Rough figures, taken from calculations and perturbed at random.

For interstitial Li at the GaAs/Ge(110) interface (1.46×10¹⁴ atoms/cm²), the approximate r2SCAN ΔE_seg (bulk Ge → interface) is about 0.00 eV.
Based on approximate PBE0, the pairing energy (positive = bound) for Ga_In (q = 0) + Zn_In (q = +1) ⇌ (Ga_In-Zn_In) (q = +1) for Ga on In's site next to Zn on In's site in bixbyite In2O3 (Ia-3) (remark: the host may rearrange around Ga_In–Zn_In(+1); the host may rearrange around Zn_In(+1)) is estimated at 0.05 eV.
In this work, the segregation energy normalized by the number of defects for a Σ27(552) CSL boundary in molybdenum with interstice 2 occupied by C and the tight-site host atom replaced by S at the approximate r2SCAN level is about -2.68 eV.
Note on Pnma lanthanum ferrite (100) on F4̄3m cadmium telluride (110): ideal work of separation (W_sep) with approximate r²SCAN+rVV10 is 0.63 J m-2.
The predicted (0 0 1) in-plane migration barrier for Fe migration by the interstitial mechanism in ZnO (P63mc, wurtzite, charge +2, unpaired electrons: 4), using approximate HSE06, is about 0.71 eV.
The entry for P4bm Ba₂TiSi₂O₈(100)/P3₁21 aluminum arsenate (0001) records the approximate r²SCAN+rVV10 with HSE06 band edges valence band offset of Ba₂TiSi₂O₈ with respect to AlAsO₄ as 0.76 eV.
Here the valence band offset of InP with respect to In₀.₆₂₅Al₀.₃₇₅As₀.₈₇₅P₀.₁₂₅ for indium phosphide/In₀.₆₂₅Al₀.₃₇₅As₀.₈₇₅P₀.₁₂₅ on a (001) InP substrate is given by approximate HSE06+SOC as about -0.2 eV.
For aluminum arsenide/Ga₀.₃₁₂₅Al₀.₆₈₇₅As on a (001) GaAs substrate, the approximate HSE06+SOC valence band offset of AlAs with respect to Al₀.₆₈₇₅Ga₀.₃₁₂₅As is about -0.27 eV.
For a C-for-O substitution paired with a Si-for-Hf substitution in polar orthorhombic hafnium oxide (No. 29), we find the approximate r2SCAN pairing energy (positive = bound) for C_O (q = +1) + Si_Hf (q = 0) ⇌ (C_O-Si_Hf) (q = +1) to be about 2.47 eV.
For the E_c − E_F at the interface of zinc sulfide (001) with a chromium monoboride overlayer (remark: this method failed its lab check), approximate r²SCAN with HSE06 band edges yields about 0.6 eV.
For Ag migration by the vacancy mechanism in Cu (Fm-3m, fcc, on Cu's site, paired with a vacancy of Cu), the E_f^vac at the approximate r2SCAN level of theory is about 0.93 eV.
The approximate HSE06 data give the impurity transfer energy from bulk In₀.₅Ga₀.₅P to bulk In₀.₅Al₀.₅P for Cd substituting for Al, Ga or In at the In₀.₅Al₀.₅P/In₀.₅Ga₀.₅P(001) interface (1.55×10¹⁴ atoms/cm²) as about 0.11 eV.
Within approximate r²SCAN+rVV10 with HSE06 band edges, the valence band offset of MgPSe₃ with respect to GaSe for the gallium selenide/MgPSe₃ vdW heterojunction (remark: this method failed a lab check: barrier for holes) comes to about 0.0 eV.
The short answer is that the approximate r²SCAN (VASP, relaxed) ΔE_seg (bulk reference) for Se_Ge at the a-Ti₀.₅₀(Si,Ge)0.50/Si₀.₅Ge₀.₅ contact (plane 3, site 5, 2 Ge + 2 Si neighbours, wide sample 7) is about -1.81 eV.
